monoclinic Pt2SnF12 (Pm) was studied in ML-r²SCAN+U and HSE06, where its static relative permittivity equals 4.61. tetragonal Ca2SrO3 (I4/mmm) was studied in ML-r²SCAN, where its static relative permittivity equals 17.9. triclinic V2ZnO6 (P-1) was studied in ML-r²SCANh, where its static relative permittivity equals 17.1. Within ML-HSE, monoclinic WRaBrF5 (P21) is found to have a static relative permittivity of 7.4. Na2ZrSe3 (C2/m) was studied in ML-r²SCAN and r²SCAN+rVV10, where its static relative permittivity equals 18.5. Within ML-r²SCAN, NaAlS2 (I-42d) is found to have a static relative permittivity of 7.1. Within ML-r²SCAN, LiGaO2 (I-42d) is found to have a static relative permittivity of 6.9. Within ML-r²SCAN+rVV10, trigonal IrKRb2Cl6 (P-3m1) is found to have a static relative permittivity of 5.29. Within ML-r²SCAN, triclinic NpNaTe2O8 (P-1) is found to have a static relative permittivity of 17.4. C5H5BBrF4N (C2/c) was studied in ML-r²SCAN, where its static relative permittivity equals 3.86. Within ML-r²SCAN, with HSE06's ε∞, Fe11O16 (Imma) is found to have a static relative permittivity of 17.2. triclinic Ca4P6O19 (P-1) was studied in ML-r²SCAN, where its static relative permittivity equals 8.8. AgGeO3 (Pmma) was studied in ML-r²SCAN, where its static relative permittivity equals 8.9. Within ML-r²SCAN, tetragonal ZnSrF4 (I41/a) is found to have a static relative permittivity of 11.1. Within ML-r²SCANh, Sr13Zr6N2O22 (P2/m) is found to have a static relative permittivity of 25.6. Within ML-r²SCAN and r²SCAN+rVV10, MgBeZn4P4 (P4) is found to have a static relative permittivity of 21.2. Within ML-r²SCAN, monoclinic SnZnNa2Se4 (Pc) is found to have a static relative permittivity of 7.7. orthorhombic Bi2LiNaF8 (Cmcm) was studied in ML-r²SCAN and HSE06, where its static relative permittivity equals 20.2. Within ML-r²SCAN, monoclinic Ga2Bi2CaO7 (C2) is found to have a static relative permittivity of 12.6. Within ML-r²SCAN, monoclinic CeBaO3 (C2) is found to have a static relative permittivity of 24.9. Within ML-r²SCAN, Na3Nb3TeO12 (R3) is found to have a static relative permittivity of 36.2. cubic PtBa (Fm-3m) was studied in ML-HSE, where its static relative permittivity equals 26.1. SrCaCo(VO4)2 (P-1) was studied in ML-PBEsol+U, where its static relative permittivity equals 12.5. Within ML-r²SCAN, tetragonal SnNaKSi3As6 (I41/a) is found to have a static relative permittivity of 14.2. Within ML-r²SCAN, orthorhombic Al2ZnO4 (Cmcm) is found to have a static relative permittivity of 14.1. Within ML-r²SCAN+U and HSE06, monoclinic Co2As2O7 (P21/c) is found to have a static relative permittivity of 9.0. monoclinic Ag11Tl3LaBS10 (P21) was studied in ML-r²SCAN, where its static relative permittivity equals 19.9. monoclinic GaAl3MgSb4Se (P21/c) was studied in ML-r²SCAN, where its static relative permittivity equals 11.5. Within ML-r²SCAN and r²SCAN+rVV10, monoclinic CsK2BP2 (C2/m) is found to have a static relative permittivity of 8.0. Within ML-r²SCAN+U+rVV10, with HSE06's ε∞, Zr2WO6 (C2/c) is found to have a static relative permittivity of 24.0. orthorhombic InAlDy2Sb2Te9 (Imm2) was studied in ML-r²SCAN and r²SCAN+rVV10, where its static relative permittivity equals 27.0. Within ML-r²SCAN+U, with HSE06's ε∞, monoclinic Co4YbBaO7 (Cc) is found to have a static relative permittivity of 15.6.